OK so GaUAu has an ML-estimated volume per atom of 21 Å³.